Output of a DFT surrogate (not first-principles results).

crystal & space group & theory & result \\
\hline
Co$_6$Cu$_4$Ni$_3$Ru$_3$C$_5$ & P4/mmm & ML-DFT-r2SCAN & magnetization M 0.001 μB/atom \\
CsK$_2$PO$_4$ & I-42m & ML-r2SCAN shifted to the HSE06 gap & long-wavelength Δn 0.0043 \\
Al$_2$VO$_3$(PO$_4$) & Cm & ML-r2SCAN+U and HSE06 & band strength A of the most intense IR absorption 1560 km/mol \\
intermetallic YTi$_3$Al$_8$ & R3m & ML-DFT-r2SCAN & universal anisotropy factor A$_U$ 0.0228 \\
Sb$_2$SnP$_2$ & Cmcm & ML-DFT-r2SCAN & DOS at E$_F$ 0.323 per eV per atom \\
intermetallic ScZn$_{11}$Co$_5$ & I4/mmm & ML-DFT-r2SCAN & imaginary part of the interband dielectric function at 1.5 eV 24.2 \\
La$_3$Zr$_3$Ga$_2$Ni$_{12}$Ge$_4$ & P-6m2 & ML-DFT-r2SCAN & elastic constant C$_{12}$ 101 GPa \\
Ba$_2$SrMgAl$_2$F$_{14}$ & C2/c & ML-DFT-r2SCAN & mean energy of the longitudinal polar phonons 42.2 meV \\